Machine-learned estimates follow: all values approximate what the named method would give, and none is a calculation or measurement. Some random noise has been added.

The binding energy of the added interstitial obtained with surrogate HSE06 for a single Se4V defect in silicon with an extra Mn atom between lattice sites attached (remark: all defects neutral) is 0.1 eV.
Using surrogate r2SCAN, we find that the best-site segregation energy (interface minus semiconductor interior) for a substitutional Ge atom at an interface site in the VCoSi/Si(111) stack (remark: an idealized interface) is about -0.31 eV.
Surrogate HSE06 | Y2O3 (Ia-3) with the Pd_i defect sitting right next to the Zn interstitial | neutral-state binding energy | 2.0 eV
As for an interface holding S at an areal density of 7.8 nm^-2 between Sn(100) and V-ended 211 MAX-type V2AlC(0001) (remark: this method has passed no lab check, and failed one on pairs that react), the separation energy per unit area (after relaxation, impurity kept on the side that minimizes the energy) with surrogate r2SCAN+rVV10 comes out at 0.46 J/m2.
In the case of Si containing an extra Ni atom between lattice sites attached to a vacancy decorated with four Bi on adjacent substitutional sites, the interstitial trapping energy (energy before capture minus energy after, neutral charge states throughout) from surrogate HSE06 is 0.9 eV.
We consider an interface holding Cl at a dose of 7.0e14 cm^-2 between Bi(0001) and Fe2P-type Pd2Si(10-11) (remark: not checked against measurements), for which the surrogate r2SCAN relaxed work of separation is 0.18 J/m².
Surrogate HSE06 defect-pair binding energy (all species neutral, positive for attraction) for a defect pair in bulk 2H-MoS2 with the Co_i defect next to a single C interstitial: about 1.7 eV.
Note on SnO2(101) (rutile structure) covered first with 0.85 ML of S and then with Ag(001) (remark: not checked against measurements): separation energy per unit area (after relaxation, impurity kept on the side that minimizes the energy) with surrogate r2SCAN is about 0.2 J/m².
In the surrogate HSE06 description of a complex of P occupying one Ge site and the Mn-on-Ge substitution at nearest-neighbour separation in germanium, the defect-pair binding energy (all species neutral, positive for attraction) is 2.1 eV.
For the 1NN complex of the Cu interstitial with substitutional Zn on the Si site in SiGe, ordered as zinc blende (the real alloy is random), the pair stabilization energy (energy saved by combining two neutral defects into a neutral complex) expected from surrogate HSE06 is 1.6 eV.
Next is a vacancy with three Al and one Sb on neighbouring lattice sites in Ge (remark: all defects neutral), where surrogate HSE06 puts the total binding energy at about 3.26 eV.
Within the surrogate r2SCAN approximation, the bulk-to-interface transfer energy (dopant energy at the best interface site minus that in the semiconductor) for substitutional Al on the Si site in the interfacial region of YZn/Si(110) (remark: an idealized interface) takes the value -1.6 eV.
As for a single Nb atom replacing Zn directly beside O occupying one Te site in ZnTe, the binding energy (cost of moving the two defects far apart, all species neutral) with surrogate HSE06 comes out at 1.74 eV.
Surrogate r2SCAN+rVV10 relaxed separation energy per unit area for Cu(111) in contact with rock salt-type HfN(001) across an interface containing 2.9e14 S atoms per square centimetre (remark: this method has passed no lab check, and failed one on pairs that react): 1.9 J/m2.
Density functional theory with surrogate r2SCAN puts the interfacial work of separation for a film of Rh(001) on orthorhombic perovskite-type LaScO3(100) with H at 1/4 monolayer coverage at the interface (remark: not checked against measurements) at about 1.43 J/m2.
Within the surrogate HSE06 approximation, the overall binding energy for the vacancy-centred Ga2PV cluster in Ge (remark: all defects neutral) takes the value 2.6 eV.
